Ba2NaCoSiTe7 in C2/m; ML-DFT-HSE06; high-frequency dielectric constant: 9.7
Co5Si in P-62m, (0001) surface; ML-DFT-r2SCAN; surface energy: 2.05 J m⁻²